Surrogate-model predictions

- cubic SrHg(110) on tetragonal tin dioxide (110): estimated r2SCAN+rVV10 (remark: this method failed a lab check: work of separation) work of separation 2.13 J/m²
- R32 Ni3S2(01-12) on P-3m1 PdTe2(0001): estimated r2SCAN+rVV10 work of separation 1.49 J/m²
- F-43m InSb(110) on Fm-3m SrTe(100): estimated r2SCAN+rVV10 work of separation 0.25 J/m²
- cubic silicon(111) on rhombohedral RbHoS2(11-20): estimated r2SCAN+rVV10 work of separation 1.21 J/m²
- trigonal platinum diselenide (0001) on bcc chromium(111): estimated r2SCAN+rVV10 work of separation 1.95 J/m²
- rhombohedral nickel subsulfide (10-11) on rhombohedral PdCoO2(0001): estimated r2SCAN+rVV10 work of separation 3.27 J/m²
- orthorhombic chromium monoboride (111) on tetragonal molybdenum dioxide (100): estimated r2SCAN+rVV10 work of separation 2.27 J/m²
- Pm-3m Cu3Au(111) on R-3m TlBiTe2(01-12): estimated r2SCAN+rVV10 (remark: this method failed a lab check: work of separation) work of separation 1.26 J/m²
- chalcopyrite copper aluminum ditelluride (001) on cubic lanthanum nitride (100): estimated r2SCAN+rVV10 work of separation 0.61 J/m²
- β′-TaRu(101) on orthorhombic FeAl3Si2(001): estimated r2SCAN+rVV10 work of separation 3.88 J/m²
- orthorhombic ZrPtGe(001) on L10 platinum manganese (001): estimated r2SCAN+rVV10 work of separation 3.91 J/m²
- hexagonal vanadium aluminum carbide (0001) on cubic carbon(110): estimated r2SCAN+rVV10 (remark: this method failed a lab check: work of separation) work of separation 6.32 J/m²
- fcc gold(111) on cubic SrHg(111): estimated r2SCAN+rVV10 work of separation 2 J/m²
- hexagonal magnesium(10-10) on orthorhombic palladium monosilicide (101): estimated r2SCAN+rVV10 work of separation 2.19 J/m²
- cubic V3Sb(110) on hexagonal niobium nitride (10-10): estimated r2SCAN+rVV10 work of separation 4.19 J/m²
- fluorite-type praseodymium dihydride (111) on CrB-type tantalum monoboride (010): estimated r2SCAN+rVV10 work of separation 3.07 J/m²